AlO(OH) (2L) | ML-r²SCAN+rVV10 (remark: this method failed a lab check) | ideal work of separation: 0.931 J/m²
CdInGaSe4 (2L) | ML-r²SCAN+rVV10 (remark: this method failed a lab check) | ideal work of separation: 0.272 J/m²
AgPH2O2 (2L) | ML-r²SCAN+rVV10 (remark: this method failed a lab check) | ideal work of separation: 0.233 J/m²
Pt2TlSe3 (2L) | ML-r²SCAN+rVV10 (remark: this method failed a lab check) | ideal work of separation: 0.478 J/m²
HfTeSe (2L) | ML-r²SCAN+rVV10 (remark: this method failed a lab check) | ideal work of separation: 0.287 J/m²
V2Te3 (2L) | ML-r²SCAN+rVV10 (remark: this method failed a lab check) | ideal work of separation: 0.343 J/m²
bilayer ThLaTe6 | ML-r²SCAN+rVV10 (remark: this method failed a lab check) | ideal work of separation: 0.364 J/m²
bilayer CuBiP2Se6 (group 148) | ML-r²SCAN+rVV10 (remark: this method failed a lab check) | ideal work of separation: 0.271 J/m²
VCoTe2 (2L) | ML-r²SCAN+rVV10 (remark: this method failed a lab check) | ideal work of separation: 0.370 J/m²
CrOCl (2L) | ML-r²SCAN+rVV10 (remark: this method failed a lab check) | ideal work of separation: 0.238 J/m²
AgBiP2Se6 (2L) | ML-r²SCAN+rVV10 (remark: this method failed a lab check) | ideal work of separation: 0.262 J/m²
bilayer Li2Sn(OH)6 | ML-r²SCAN+rVV10 (remark: this method failed a lab check) | ideal work of separation: 0.463 J/m²